Estimates for ideal, clean interfaces

ML-predicted r2SCAN+rVV10 gives a cubic BaSnO₃ (100)/tetragonal InGaSb₂ (001) [zincblende (100)] stack a work per unit area to separate the interface into two free surfaces of 1.2 J/m².

ML-predicted r2SCAN+rVV10 predicts that a kagome CoSn (101̄0)/rhombohedral RbNdSe₂ (101̄1) stack (remark: this method failed a lab check: work of separation) has a work per unit area to separate the interface into two free surfaces of 0.78 J/m².

ML-predicted r2SCAN+rVV10 gives a B2 TiTc (111)/cubic TmMg (100) stack a work per unit area to separate the interface into two free surfaces of 3.56 J/m².

ML-predicted r2SCAN+rVV10 gives Pm-3m ScPd3(100) on Cmcm Pd3S(001) a work per unit area to separate the interface into two free surfaces of 2.96 J/m².